Surrogate-model predictions

Calculations on rock-salt TbAs(100) on tetragonal MoSi₂(101) with estimated r2SCAN+rVV10 yield a work of separation of 1.72 J/m².

With estimated r2SCAN+rVV10, we obtain for Pm-3m FeCo(110) on Fd-3m ScNi2(100) a work of separation of 4 J/m².

Calculations on I41/a BaWO4(112) on Pnma Ca2Sn(001) with estimated r2SCAN+rVV10 yield a work of separation of 1.08 J/m².

Calculations on hexagonal MgTe(112̄0) on trigonal Ge₂As₂Te₅(0001) with estimated r2SCAN+rVV10 yield a work of separation of 0.26 J/m².

With estimated r2SCAN+rVV10, we obtain for cubic InSb(100) on cubic BaSe(100) a work of separation of 0.57 J/m².

Calculations on Im-3m Li(110) on Fm-3m Ir(111) with estimated r2SCAN+rVV10 yield a work of separation of 3.3 J/m².

Calculations on orthorhombic InS(100) on orthorhombic Ba₃P₄(010) with estimated r2SCAN+rVV10 yield a work of separation of 0.83 J/m².

Calculations on orthorhombic FeAl₆(001) on trigonal Ge₂Sb₂Te₅(0001) with estimated r2SCAN+rVV10 (remark: this method failed a lab check: work of separation) yield a work of separation of 0.91 J/m².

With estimated r2SCAN+rVV10, we obtain for tetragonal Sm₂O₂Te(103) on matlockite-type PbBrF(001) a work of separation of 0.5 J/m².

With estimated r2SCAN+rVV10, we obtain for AlB2-type YSi₂(112̄0) on TaN(101̄0) [P6̄m2] a work of separation of 1.51 J/m².

With estimated r2SCAN+rVV10, we obtain for P-3m1 Co2AlSi2(0001) on P6/mmm SrPd5(0001) a work of separation of 4.23 J/m².

With estimated r2SCAN+rVV10, we obtain for I41/amd YSi2(101) on C2/m CuAl(10-1) a work of separation of 2.01 J/m².

Calculations on Pnma HfSi(001) on I4/mmm HfH2(101) with estimated r2SCAN+rVV10 yield a work of separation of 2.23 J/m².

With estimated r2SCAN+rVV10, we obtain for F-43m NiMnSb(100) on Pm-3m CoAl(110) a work of separation of 3.56 J/m².

With estimated r2SCAN+rVV10, we obtain for FeB-type ZrGe(110) on orthorhombic Ti₆Ge₅(010) a work of separation of 3.34 J/m².

With estimated r2SCAN+rVV10, we obtain for cubic TbHg(111) on tetragonal W₂B(101) a work of separation of 3.52 J/m².

With estimated r2SCAN+rVV10, we obtain for Pnnm CrB4(101) on P4/nmm SnO(001) (remark: this method failed a lab check: work of separation) a work of separation of 1.58 J/m².

With estimated r2SCAN+rVV10, we obtain for fcc Au(111) on hexagonal Ta₃AlC₂(0001) a work of separation of 3.94 J/m².

Calculations on cubic ZnSe(111)A on rhombohedral Ba₂PCl(0001) with estimated r2SCAN+rVV10 yield a work of separation of 0.61 J/m².

Calculations on cubic Co₂MnSi(111) on hexagonal ZnS(0001)B with estimated r2SCAN+rVV10 (remark: this method failed a lab check: work of separation) yield a work of separation of 2.06 J/m².

With estimated r2SCAN+rVV10, we obtain for tetragonal YSi₂(103) on tetragonal SnO₂(101) (remark: this method failed a lab check: work of separation) a work of separation of 2.29 J/m².

With estimated r2SCAN+rVV10, we obtain for ε-Cu₁₅Si₄(110) on tetragonal Ga₂AsP(100) [zincblende (110)] (remark: this method failed a lab check: work of separation) a work of separation of 1.64 J/m².

Calculations on bcc V(100) on trigonal Ni₂In₃(011̄1) with estimated r2SCAN+rVV10 yield a work of separation of 3.62 J/m².

Calculations on CsCl-type TbZn(100) on hexagonal HfB₂(112̄0) with estimated r2SCAN+rVV10 yield a work of separation of 3.6 J/m².

With estimated r2SCAN+rVV10, we obtain for Pm-3m Ti3AlC(100) on I41/amd Sn(110) a work of separation of 2.33 J/m².

Calculations on cubic ThN(100) on hexagonal LaCu₂(0001) with estimated r2SCAN+rVV10 yield a work of separation of 2.43 J/m².

With estimated r2SCAN+rVV10, we obtain for olivine-type Ca₂GeO₄(100) on tetragonal SrMoO₄(101) a work of separation of 1.27 J/m².

With estimated r2SCAN+rVV10, we obtain for pyrochlore Gd₂Sn₂O₇(110) on cubic CdSe(110) a work of separation of 0.53 J/m².

With estimated r2SCAN+rVV10, we obtain for tetragonal ZnSnAs₂(100) on defect chalcopyrite ZnIn₂Se₄(100) a work of separation of 1.33 J/m².

With estimated r2SCAN+rVV10, we obtain for cubic TiN(100) on cubic NaBr(110) (remark: this method failed a lab check: work of separation) a work of separation of 0.37 J/m².

Calculations on cubic Xe(111) on hexagonal K₃P(101̄0) with estimated r2SCAN+rVV10 yield a work of separation of 0.16 J/m².

Calculations on tetragonal FePt(101) on trigonal Ag₂F(101̄0) with estimated r2SCAN+rVV10 yield a work of separation of 1.75 J/m².